Approximate values: calculated results with some random noise added.

The table lists the approximate r²SCAN+rVV10 with HSE06 band edges valence band step from Bi2MgO6 to C for cubic C(100)/Bi2MgO6(100) as 1.2 eV.
Density functional theory with approximate r²SCAN+rVV10 with HSE06 band edges puts the valence band step from Si3N4 to Ag2O3 for Ag2O3(110)/hexagonal Si3N4(10-10) at 0.10 eV.
For reference, the approximate r²SCAN+rVV10 with HSE06 band edges valence band step from SnNb2O6 to BaMg2Sb2 for BaMg2Sb2(0001)/SnNb2O6(100) is 1.54 eV.
For a system consisting of CaZrO3(010)/ZnIn2Se4(100), the approximate r²SCAN+rVV10 with HSE06 band edges valence band step from ZnIn2Se4 to CaZrO3 is about -1.4 eV.
The approximate r²SCAN+rVV10 with HSE06 band edges value of the valence band step from CdS to Pb2O3 for P21/c Pb2O3(10-1) on F-43m CdS(110) is 0.2 eV.
In approximate r²SCAN+rVV10 with HSE06 band edges, the valence band step from LuNbO4 to CdCN2 associated with CdCN2(11-20)/LuNbO4(110) is about 1.56 eV.
In this work, the valence band step from MgBr2 to SrCN2 for SrCN2(01-12)/MgBr2(0001) at the approximate r²SCAN+rVV10 with HSE06 band edges level is about 3.17 eV.
The valence band step from Si2N2O to TeO2 for TeO2(101)/Si2N2O(010), according to approximate r²SCAN+rVV10 with HSE06 band edges, is about 0.67 eV.
Note that the approximate r²SCAN+rVV10 with HSE06 band edges valence band step from CuI to Sb2Te3 for Sb2Te3(0001)/wurtzite CuI(0001)A is about 0.51 eV.
According to approximate r²SCAN+rVV10 with HSE06 band edges, the valence band step from Ca2PI to Ba2ZnSb2 for Ba2ZnSb2(010)/Ca2PI(0001) equals about 2.01 eV.
For LaTaO4(001)/OsAs2(010), the approximate r²SCAN+rVV10 with HSE06 band edges valence band step from OsAs2 to LaTaO4 is about -2.43 eV.
The approximate r²SCAN+rVV10 with HSE06 band edges prediction for the valence band step from ScF3 to CaSnO3 of ilmenite-type CaSnO3(10-14)/ScF3(110) is 2.34 eV.
Note on trigonal GeO2(10-10)/BiO2(100): valence band step from BiO2 to GeO2 with approximate r²SCAN+rVV10 with HSE06 band edges is -1.99 eV.
The valence band step from TiS2 to BaZrO3 that approximate r²SCAN+rVV10 with HSE06 band edges assigns to BaZrO3(100)/TiS2(0001) is about -0.88 eV.
